Estimated by a model fitted to DFT

Formula	Space group	Case	Functional	Remark	Result
HfO₂	Pca2₁, No. 29	(Fᵢ + Kᵢ) complex	ML-HSE06	shallow levels aren't counted	transition level ε(0/2-) measured from the VBM 5.76 eV
diamond-cubic Ge	Fd3̄m, No. 227	(F_Ge + Ta_Ge) complex	ML-predicted HSE06	shallow levels aren't counted	transition level ε(0/-) measured from the VBM 0.75 eV
rutile SnO2	P42/mnm	Hf on Sn's site next to a vacancy of Sn	ML-predicted HSE06	shallow levels aren't counted	transition level ε(0/-) measured from the VBM 1.83 eV
sinoite (Si₂N₂O)	-	(F_O + Ga_O) complex	ML-estimated HSE06	shallow levels aren't counted	transition level ε(3-/4-) measured from the VBM 6.23 eV
HfZrO₄	Pc, No. 7	(S_O + Beᵢ) complex, ordered arrangement of the alloy atoms	ML-HSE06	shallow levels aren't counted	transition level ε(6+/4+) measured from the VBM 1.26 eV
α-SnO	P4/nmm	Mn on Sn's site next to Mo on Sn's site	ML-predicted HSE06	shallow levels aren't counted	transition level ε(2+/+) measured from the VBM 0.06 eV
diamond cubic Si	Fd3̄m, No. 227	(Fᵢ + Mnᵢ) complex	ML-estimated HSE06	shallow levels aren't counted	transition level ε(2+/+) measured from the VBM 0.09 eV
alpha-Al₂O₃	R3̄c, No. 167	(Sn_Al + Ti_Al) complex	ML-HSE06	shallow levels aren't counted	transition level ε(+/0) measured from the VBM 5.48 eV
alpha-GaN	-	(Sr_Ga + Nᵢ) complex	ML-HSE06	shallow levels aren't counted	transition level ε(2+/+) measured from the VBM 0.92 eV
cubic Y₂O₃	Ia3̄, No. 206	(N_O + Niᵢ) complex	ML-predicted HSE06	shallow levels aren't counted	transition level ε(6+/5+) measured from the VBM 0.49 eV
β-Si₃N₄	P6₃/m, No. 176	(Sn_Si + Ti_Si) complex	ML-estimated HSE06	shallow levels aren't counted	transition level ε(-/2-) measured from the VBM 4.51 eV
quartz (SiO₂)	P3₂21, No. 154	(S_O + Fᵢ) complex	surrogate HSE06	shallow levels aren't counted	transition level ε(2+/+) measured from the VBM 0.43 eV
quartz-type GeO₂	-	(Fe_Ge + Na_Ge) complex	ML-predicted HSE06	shallow levels aren't counted	transition level ε(+/0) measured from the VBM 1.31 eV
wurtzite AlN	-	(La_Al + Zn_Al) complex	estimated HSE06	shallow levels aren't counted	transition level ε(+/0) measured from the VBM 0.49 eV
monoclinic ZrO₂	P2₁/c, No. 14	(C_O + Li_Zr) complex	surrogate HSE06	shallow levels aren't counted	transition level ε(+/0) measured from the VBM 3.63 eV
zinc-blende AlAs	F-43m	P on Al's site next to Si on Al's site	surrogate HSE06	shallow levels aren't counted	transition level ε(2+/+) measured from the VBM 0.79 eV
2H-MoS2	P63/mmc	F on S's site next to interstitial vanadium (V, which isn't a vacancy)	surrogate HSE06	shallow levels aren't counted	transition level ε(2+/+) measured from the VBM 0.4 eV
h-BN	P63/mmc	interstitial Li next to interstitial Ni	ML-estimated HSE06	shallow levels aren't counted	transition level ε(+/0) measured from the VBM 3.84 eV
bixbyite In2O3	Ia-3	Ba on In's site next to a vacancy of In	ML-estimated HSE06	shallow levels aren't counted	transition level ε(0/-) measured from the VBM 1.48 eV
hexagonal La₂O₃	P3̄m1, No. 164	(Mn_La + S_O) complex	ML-estimated HSE06	shallow levels aren't counted	transition level ε(-/2-) measured from the VBM 4.02 eV
2H-WS₂	P6₃/mmc, No. 194	complex formed by substitutional Se on the S site and an interstitial vanadium atom	surrogate HSE06	shallow levels aren't counted	transition level ε(+/0) measured from the VBM 1.22 eV
beta-Ga₂O₃	C2/m, No. 12	(Cl_O + Mo_Ga) complex	ML-HSE06	shallow levels aren't counted	transition level ε(3+/2+) measured from the VBM 1.59 eV
cubic Sc₂O₃	Ia3̄, No. 206	(Ag_Sc + Cl_O) complex	surrogate HSE06	shallow levels aren't counted	transition level ε(0/-) measured from the VBM 1.69 eV
zinc-blende SiC	-	(O_C + S_C) complex	ML-predicted HSE06	shallow levels aren't counted	transition level ε(2+/+) measured from the VBM 2.18 eV
wurtzite ZnO	P63mc	F on O's site next to interstitial Ni	surrogate HSE06	shallow levels aren't counted	transition level ε(3+/2+) measured from the VBM 0.32 eV
zinc-blende InP	F-43m	Sb on In's site next to Si on In's site	surrogate HSE06	shallow levels aren't counted	transition level ε(3+/2+) measured from the VBM 0.54 eV
tetragonal SrTiO₃	-	(Be_Ti + Zn_Ti) complex	ML-estimated HSE06	shallow levels aren't counted	transition level ε(2-/4-) measured from the VBM 1.12 eV
ZrSiO4	I41/amd	Ta on Si's site next to Zn on Si's site	ML-estimated HSE06	shallow levels aren't counted	transition level ε(0/-) measured from the VBM 1.38 eV
ceria (CeO₂)	Fm3̄m, No. 225	(In_Ce + La_Ce) complex	ML-estimated HSE06	shallow levels aren't counted	transition level ε(+/0) measured from the VBM 0.61 eV
3C-GaP	-	(Li_Ga + Hᵢ) complex	ML-predicted HSE06	shallow levels aren't counted	transition level ε(0/-) measured from the VBM 0.15 eV
rhombohedral perovskite LaAlO₃	-	(Mg_Al + Zn_La) complex	ML-predicted HSE06	shallow levels aren't counted	transition level ε(2+/+) measured from the VBM 0.2 eV